{"formula": "O6SSr3", "sg": "P21/m", "xc": "ML-r2SCAN+rVV10", "remark": "without LO-TO splitting", "highest zone-center phonon [cm⁻¹]": 1101}
{"formula": "Ba2Ga3O18Sc3Sr4", "sg": "P3m1", "xc": "ML-r2SCAN", "remark": "without LO-TO splitting", "highest zone-center phonon [cm⁻¹]": 849}
{"formula": "Sn10Te5Se3O2", "sg": "P21/m", "xc": "ML-r2SCAN+rVV10", "remark": "without LO-TO splitting", "highest zone-center phonon [cm⁻¹]": 433}
{"formula": "Al2F14Tl3", "sg": "P-1", "xc": "ML-r2SCAN", "remark": "without LO-TO splitting", "highest zone-center phonon [cm⁻¹]": 650}
{"formula": "CFMnNaO3", "sg": "P-6c2", "xc": "ML-r2SCAN+U", "remark": "without LO-TO splitting", "highest zone-center phonon [cm⁻¹]": 1490}
{"formula": "dimanganese silicate", "sg": "I-42d", "xc": "ML-r2SCANh", "remark": "without LO-TO splitting", "highest zone-center phonon [cm⁻¹]": 940}
{"formula": "Ba2O32U15", "sg": "R-3", "xc": "ML-r2SCAN", "remark": "without LO-TO splitting", "highest zone-center phonon [cm⁻¹]": 633}
{"formula": "K2O12PaTe3", "sg": "R-3m", "xc": "ML-r2SCAN+U", "remark": "without LO-TO splitting", "highest zone-center phonon [cm⁻¹]": 808}